Learned estimates of DFT results (not calculations):

Tl2Hg2Ba(211) (P42/mnm) | ML-RPBE | E_ads(H) from RPBE 0.28 eV
CrLa5As2(211) (I4/mcm) | ML-RPBE | E_ads(O) from RPBE -3.16 eV
TiIr4Ru4 (P6/mmm), (30-31) surface | an ML model of the study of adsorption in HSE06+D4 (starting from r²SCAN's structures) | ΔE_ads(CO) at the HSE06-D4 level -2.59 eV
InAlV4C2(0001) (P-6m2) | an ML model of the study of adsorption in HSE06+D4 (starting from r²SCAN's structures) | N adsorption energy (HSE06+D4) -2.75 eV
Pt9Se16S8(110) (P4/mmm) | ML-BEEF-vdW, on RPBE's structures | ΔE_OOH* (BEEF-vdW) 3.79 eV
InPt7Ca2Si3(118) (I-4m2) | an ML model of the study of adsorption in HSE06+D4 (starting from r²SCAN's structures) | H adsorption energy (HSE06+D4) -0.73 eV
MoNbC(111) (Fdd2) | an ML model of the study of adsorption in HSE06 (starting from r²SCAN+rVV10's structures) | adsorption energy E_ads of CO calculated with the HSE06 hybrid functional -2.83 eV
GaBeTe2(110) (P42/n) | an ML model of the study of adsorption in HSE06 (starting from r²SCAN's structures) | energy of fluorine adsorption with the Heyd–Scuseria–Ernzerhof (HSE06) functional -0.43 eV
Ni3Si (trinickel silicide) (I4/mmm), (211) slab | ML-RPBE | E_ads(Cl) from RPBE -1.07 eV
Rh3GaCr4Ta4C4(100) (P-4m2) | an ML model of the study of adsorption in HSE06+D4 (starting from r²SCAN's structures) | Cl adsorption energy (HSE06+D4) -2.25 eV
Co3Ru (P-6m2), (0001) surface | ML-RPBE | CO adsorption energy (RPBE) -1.51 eV
Rh2LuGe2(116) (I4/mmm) | an ML model of the study of adsorption in HSE06+D4 (starting from r²SCAN's structures) | H adsorption energy (HSE06+D4) -0.47 eV
ZnUSb(100) (F-43m) | ML-RPBE | E_ads(H) from RPBE 0.04 eV
Ga3InSb4(100) (P-43m) | ML-RPBE | E_ads(N) from RPBE 1.50 eV
PdTe2 (palladium ditelluride) (Pnnm), (120) slab | ML-DFT (r2SCAN) | r²SCAN ΔE_ads(S) 0.46 eV
Ag5Li5Te3S2(100) (F-43m) | ML-RPBE | E_ads(H) from RPBE 0.79 eV
Ir3AsS7(10-11) (R3) | an ML model of the study of adsorption in HSE06+D4 (starting from r²SCAN's structures) | ΔE_ads(CO) at the HSE06-D4 level -2.34 eV
Pt17Ga2(10-11) (R-3m) | an ML model of the study of adsorption in HSE06 (starting from r²SCAN's structures) | energy of chlorine adsorption with the Heyd–Scuseria–Ernzerhof (HSE06) functional -0.86 eV
NiCo2V(0001) (R-3m) | an ML model of the study of adsorption in HSE06 (starting from r²SCAN's structures) | energy of sulfur adsorption with the Heyd–Scuseria–Ernzerhof (HSE06) functional -2.34 eV
ScGe2 (scandium digermanide) (P6222), (0001) slab | ML-DFT (r2SCAN) | r²SCAN ΔE_ads(S) -1.95 eV
Fe9Zr2Sc(01-12) (R-3m) | ML-DFT (r2SCAN) | adsorption energy of H2O calculated with the r²SCAN functional -0.97 eV
PbMg8Si7F48 (P1), (001) surface | ML-RPBE | E_ads(H) from RPBE -0.62 eV
Bi2Eu2RaO(213) (I-42m) | an ML model of the study of adsorption in HSE06 (starting from r²SCAN's structures) | energy of hydrogen adsorption with the Heyd–Scuseria–Ernzerhof (HSE06) functional -0.29 eV
Zr2InCBi(01-11) (P-3m1) | ML-RPBE | E_ads(H) from RPBE -0.31 eV